Estimates from a network trained on simulations.

Crystal  Symmetry  Case  Functional  Remark  Result
rhombohedral Cu9Ni2Ir2(10-14) surface  R3m, no. 160  -  ML-DFT (r2SCAN)  -  WF 4.78 eV
La2GaP  Cmcm  -  ML-DFT (r2SCAN)  -  modulus of rigidity 32.7 GPa
hexagonal BaPd3Ga2(10-11) surface  P6/mmm, no. 191  -  ML-DFT (r2SCAN)  -  WF 3.50 eV
Ba3Te2O9  P63/mmc  Ni on Ba's site, in the growth that favours it most  ML-r²SCAN with HSE06 band edges  further charges may be stable  formation energy for EF in the middle of the band gap 2.40 eV
single-layer MoSi2N4 in contact with Cd(10-10)  -  -  ML-r²SCAN+rVV10  -  rigid work of separation 0.32 J/m^2
tetragonal VCu4Au5  P4/mmm, no. 123  -  ML-r²SCAN+rVV10  -  heat of formation -0.05 eV atom⁻¹
monoclinic TlHgAs3S6  P2/c, no. 13  -  ML-DFT (r2SCAN)  -  optical dielectric constant 7.18
orthorhombic Sr3(SeO3)2I2  Pmmn, no. 59  -  ML-hybrid DFT (HSE06)  -  optical dielectric constant 3.30
hexagonal Hf10Cu10Ru2Pt3Rh15  P-6, no. 174  -  ML-DFT (r2SCAN)  -  intraband plasma frequency 2.90 eV
monoclinic K2NpPuS4(001) surface  P2/m, no. 10  -  ML-r²SCAN+rVV10  -  valence band maximum below the vacuum level 1.70 eV
triclinic MgV3O6  P1, no. 1  -  ML-r²SCAN+U  -  modulus of rigidity 68 GPa
orthorhombic BiPO3(101) surface  Pnma, no. 62  from the bulk band edges  ML-hybrid DFT (HSE06)  -  valence band maximum below the vacuum level 5.75 eV
Pt(001)/antifluorite-type Na2O(111) interface  -  -  ML-r²SCAN+rVV10 with HSE06 band edges  -  n-type Schottky barrier 2.57 eV
tetragonal CuZnFe2S4  I-42m, no. 121  -  ML-DFT (r2SCAN)  -  modulus of rigidity 25.8 GPa
monoclinic RbY4TaO9(100) surface  P21/m, no. 11  from the bulk band edges  ML-DFT (r2SCAN)  -  valence band maximum below the vacuum level 3.85 eV
R-3m RbTbS2(10-14) on P4mm BaTiO3(110), fit 3  -  -  ML-r²SCAN+rVV10 with HSE06 band edges  4f levels left out  band offset VBM(RbTbS2) − VBM(BaTiO3) 2.08 eV
N impurity in Cu at T = 800 K  -  -  ML-DFT (r2SCAN)  -  Gibbs energy of GB segregation -0.57 eV
amorphous CaO on GaN  -  -  ML-r²SCAN with hybrid band edges  a learned potential made the glass; this method failed a lab check  conduction-edge offset (CaO minus GaN) 1.04 eV
cubic Ti2C(100)/rock-salt LiF(100) interface  -  -  ML-r²SCAN+rVV10  this method failed a lab check  interfacial work of separation 0.56 J/m^2
indium silicon gallium oxide glass (In0.64Si0.25Ga0.11O1.625)  -  -  ML-DFT (r2SCAN)  a learned potential made the glass  DC dielectric constant 12.3
Li2Ba3Pb5  Immm  (100) surface  ML-DFT (r2SCAN)  -  WF 3.13 eV
tetragonal ZnV2O4  I41/a, no. 88  Zn vacancy diffusion, ion charge: 2, path: the easiest  ML-HSE06 on a learned potential's paths  -  migration energy 0.49 eV
orthorhombic AcTe3  Cmcm, no. 63  -  ML-DFT-PBEsol  -  bulk resistivity at room temperature 25.0 μΩ·cm
K(110)/TiO2(101) (anatase type) interface  -  -  ML-r²SCAN+rVV10 with HSE06 band edges  -  n-type Schottky barrier -0.04 eV
hexagonal AcAl(PO4)2  P63/mmc, no. 194  -  ML-DFT (r2SCAN)  -  estimated electronic band gap 5.85 eV
rhombohedral ScBO3  R-3c, no. 167  -  ML-DFT (r2SCAN)  -  total (electronic + ionic) dielectric constant 12.5
Ni3SiP  Pmc21  (120) surface  ML-RPBE  -  E_ads(N) from RPBE 0.33 eV
tantalum hafnium oxide glass (Ta0.58Hf0.42O2.29)  -  -  ML-r²SCAN with HSE06's shift  a learned potential made the glass; this method failed a lab check  estimated Tauc gap 4.79 eV
orthorhombic MgPtO3(011) surface  Cmcm, no. 63  -  ML-DFT (r2SCAN)  -  surface energy per unit area 1.63 J/m^2
Ca impurity in Cu at T = 500 K  -  -  ML-DFT (r2SCAN)  -  Gibbs energy of GB segregation -1.39 eV
amorphous Ge17Ga75S8  -  -  ML-hybrid DFT (HSE06)  a learned potential made the glass  estimated band gap excluding tail states 1.84 eV
trigonal Mn6Ni2Te3N  P-3m1, no. 164  -  ML-DFT (r2SCAN)  -  intraband plasma frequency 1.94 eV